Machine-learning estimates, not calculations

Pnna SnWO4(010) on P-3m1 ZrS2(0001); ML-estimated r2SCAN+rVV10; work of separation: 0.21 J/m²
orthorhombic platinum monogermanide (011)/orthorhombic YGe(111); ML-estimated r2SCAN+rVV10; work of separation: 1.86 J/m²
cubic cobalt disilicide (111)/tetragonal Nb3B2(100); ML-estimated r2SCAN+rVV10; work of separation: 3.82 J/m²
face-centered cubic gold(110)/rhombohedral RbDyO2(10-14); ML-estimated r2SCAN+rVV10 (remark: this method failed a lab check: work of separation); work of separation: 0.9 J/m²